Approximate values from a learned model for real and hypothetical materials (not first-principles results):

NdCu3V4O12 (space group Im-3) by ML-r2SCAN+U → unscreened plasma frequency 1.8 eV